* Ca<sub>2</sub>Ni<sub>3</sub>HgP<sub>4</sub> in P-4m2: ML-r²SCAN root-mean-square Fermi velocity 4.80 ×10⁵ m/s
* La<sub>2</sub>TiRe<sub>3</sub>Si<sub>4</sub>Ni<sub>7</sub> in P4/mmm: ML-r²SCAN root-mean-square Fermi velocity 2.59 ×10⁵ m/s
* Sr<sub>2</sub>In<sub>2</sub>Ho in C2/m: ML-r²SCAN root-mean-square Fermi velocity 3.44 ×10⁵ m/s
* Y9ZnSi3Ag2 in Pmn21: ML-r²SCAN root-mean-square Fermi velocity 1.84 ×10⁵ m/s
* Y<sub>8</sub>VGe<sub>3</sub>Se<sub>4</sub> in R-3m: ML-r²SCAN root-mean-square Fermi velocity 3.01 ×10⁵ m/s
* Ir<sub>8</sub>Zn<sub>3</sub>In<sub>2</sub> in Cmmm: ML-r²SCAN root-mean-square Fermi velocity 3.35 ×10⁵ m/s
* Zr<sub>5</sub>MnBi<sub>3</sub> in R-3: ML-r²SCAN root-mean-square Fermi velocity 2.40 ×10⁵ m/s
* VPuBr<sub>6</sub> in C2/m: ML-r²SCAN+rVV10 root-mean-square Fermi velocity 0.88 ×10⁵ m/s
* MnTi<sub>2</sub>C<sub>3</sub> in Immm: ML-r²SCAN root-mean-square Fermi velocity 4.48 ×10⁵ m/s
* LiZn<sub>8</sub>Ga<sub>2</sub>Ni<sub>4</sub>Au<sub>6</sub> in I4/mmm: ML-r²SCAN root-mean-square Fermi velocity 7.81 ×10⁵ m/s
* Co<sub>15</sub>OsAl<sub>15</sub>B in Cm: ML-r²SCAN root-mean-square Fermi velocity 3.36 ×10⁵ m/s
* Ba2SrLaO4 in P2/m: ML-r²SCAN root-mean-square Fermi velocity 6.63 ×10⁵ m/s
* La6Zr2Zn3Pd3Ru5 in Amm2: ML-r²SCAN root-mean-square Fermi velocity 3.32 ×10⁵ m/s
* VAu<sub>4</sub>Co<sub>10</sub>Si<sub>5</sub> in R-3m: ML-r²SCAN root-mean-square Fermi velocity 3.30 ×10⁵ m/s
* Mg<sub>3</sub>GaGe<sub>2</sub> in C2/c: ML-r²SCAN root-mean-square Fermi velocity 7.60 ×10⁵ m/s
* BaCu<sub>4</sub>Al<sub>8</sub> in I4/mmm: ML-r²SCAN root-mean-square Fermi velocity 7.41 ×10⁵ m/s
* Ir<sub>2</sub>CoGa<sub>3</sub> in P4/mmm: ML-r²SCAN root-mean-square Fermi velocity 6.63 ×10⁵ m/s
* Ba<sub>3</sub>Sr<sub>7</sub>Ca<sub>2</sub>Co<sub>2</sub>Sn<sub>3</sub> in I-43m: ML-r²SCAN root-mean-square Fermi velocity 2.22 ×10⁵ m/s
* CaMg4 in C2/m: ML-r²SCAN root-mean-square Fermi velocity 7.60 ×10⁵ m/s
* RbCaPd<sub>10</sub> in C2/m: ML-r²SCAN root-mean-square Fermi velocity 2.93 ×10⁵ m/s
* CaNi3Se4 in Pm-3m: ML-r²SCAN+rVV10 root-mean-square Fermi velocity 2.92 ×10⁵ m/s
* Sc<sub>2</sub>FeNi<sub>2</sub>Sb<sub>6</sub>Rh<sub>5</sub> in R-3m: ML-r²SCAN root-mean-square Fermi velocity 2.76 ×10⁵ m/s
* YFeAuSi2 in I-4m2: ML-r²SCAN root-mean-square Fermi velocity 3.22 ×10⁵ m/s
* BaSrAl in Cmcm: ML-r²SCAN root-mean-square Fermi velocity 3.33 ×10⁵ m/s